Predictions of a model fitted to DFT for materials that may not exist (not calculations)

crystal, space group, system, method, remark, result
Zn2SnO4(100) (Imma) [spinel (110)]/Ba2OTe(001) (P4/nmm) interface, -, -, ML-r2SCAN+rVV10, this method failed a lab check, work of separation per unit area 1.00 J m-2
Sc2SrBaO5, P2_1/c, "native O interstitial, at the defect's most favorable μ limit", ML-r2SCAN with HSE06 band edges, further charges may be stable, defect formation energy at mid-gap 0.62 eV
FeRb3S3(100) surface, Cmce, from the bulk band edges, ML-r2SCAN+rVV10, -, ionization potential (IP) 3.50 eV
AlVGe3Pt(02-21) surface, P-3m1, -, ML-DFT-PBEsol, -, E_vac − E_F 4.51 eV
BiBaBSe4, C2/m, "B vacancy diffusion, ion charge: 1, path: the easiest", ML-HSE06 on a learned potential's paths, -, migration energy barrier 0.76 eV
Tl2BaS4, P2_12_12, Pb substituting for Tl, ML-r2SCAN+rVV10 with HSE06 band edges, further charges may be stable, (0/-1) acceptor level above the valence band 1.22 eV
ZnTiO3(10−14) (ilmenite type) with a Cu(111) overlayer, -, -, ML-r2SCAN+rVV10 with HSE06 band edges, -, Φ_Bn 1.41 eV
Ga2Au5La, Immm, -, ML-DFT-r2SCAN, -, estimated bandgap 0.00 eV
amorphous Ga0.5Zn0.5O0.91N0.23–4H-SiC interface, -, -, ML-r2SCAN with hybrid band edges, a learned potential made the glass; this method failed a lab check, electron barrier from 4H-SiC into Ga0.5Zn0.5O0.91N0.23 -1.46 eV
ZnSiSr2(201) surface, Pmma, -, ML-r2SCAN+rVV10, -, surface energy σ 0.71 J m-2
Hf4GeN3, P6_3/mmc, "neutral vacancy on the N sublattice, μ_N at the N-rich limit", ML-DFT-r2SCAN, -, defect formation enthalpy ΔH_f 3.21 eV
MoTe3O12, P2_1, -, ML-G0W0 with spin-orbit coupling, -, estimated bandgap 3.60 eV
Na2Li8O5, C2/m, -, ML-r2SCANh, -, high-frequency dielectric constant 2.64
Bi2Te3 monolayer/PtTe2 interface, -, -, ML-r2SCAN+rVV10, -, work of adhesion W_adh for rigid separation 0.28 J m-2
BiP2Te6, Fdd2, -, ML-r2SCAN+rVV10, -, G 7.6 GPa
ordered Ti0.25Zr0.75Se2, Imm2, -, ML-r2SCAN+rVV10, -, E_form -1.46 eV/atom
crystalline TiZrN2 gate electrode on amorphous Al2O3, -, -, ML-DFT-r2SCAN, a learned potential made the glass; this method failed a lab check, effective workfunction Φ_eff 3.21 eV
CsSbSe3(001) surface, P2_1, -, ML-r2SCAN+rVV10, -, ionization potential (IP) 4.80 eV
KSb4N4, P-3m1, -, ML-DFT-r2SCAN, -, G 14.3 GPa
calcium ferrite (CaFe2O4), Cmcm, vacancy on the O sublattice, ML-DFT-HSE06, further charges may be stable, (+1/0) donor level above the valence band 2.66 eV
"Ga0.3125In0.6875As/CdS, (001) orientation, at the in-plane lattice constant of InP", -, -, ML-HSE06 with spin–orbit coupling, this method failed a lab check, electron barrier from In0.6875Ga0.3125As into CdS 0.19 eV
zirconium triselenide (ZrSe3), P2_1/m, (10-3)-oriented surface, ML-r2SCAN+D4, -, surface energy σ 0.28 J m-2
amorphous Ta70Y30 oxynitride with 30% N, -, -, ML-DFT-r2SCAN, a learned potential made the glass, energy of formation -2.45 eV/atom
TlSnSbO3, P21/m, "neutral O vacancy, O-rich", ML-r2SCAN+rVV10, -, defect formation enthalpy ΔH_f 3.44 eV